Machine-learning estimates for possibly hypothetical materials (not calculations):

Formula & Method & Remark & Estimated electronic band gap ignoring tail states [eV] \\
\hline
amorphous As52Se48 & ML-hybrid DFT (HSE06) & a learned potential made the glass & 2.07 \\
glassy Ge$_{23}$Sb$_{77}$ & ML-hybrid DFT (HSE06) & a learned potential made the glass & 1.25 \\